Estimates, from a fitted model

compound | ML-estimated highest phonon frequency [cm⁻¹]
K2Mn0.96Fe0.04V2O7 944
BaO6Pd2 625
CrNb3O9 895
HgTe4Yb2 163
B4H20KNaO17 (No. 15) 3555
C6LiMnN6Rb2 2124
AgGe2K 322
niobium diphosphide (NbP2) (No. 12) 452
BiN3Sr 948
In1.8Fe0.2O3 664
La0.96Pt0.04AlGe 357
MgNb2S9Sr3 445
Sb3N5 918
Ag0.8909Cu0.0371Na2.07YCl6 283
NiSiO3 1001
MnO9Sb2Sr3 744